Estimated by a model fitted to DFT

[ML-HSE06] monoclinic HfO2, Mn on Hf's site next to Y on Hf's site (remark: shallow levels aren't counted): E_C − ε(+2/+1) = 5.49 eV
[estimated HSE06] w-AlN, Zn substituting for Al immediately neighbouring interstitial Fe (remark: shallow levels aren't counted): CBM-referenced depth of ε(+1/0) = 3.68 eV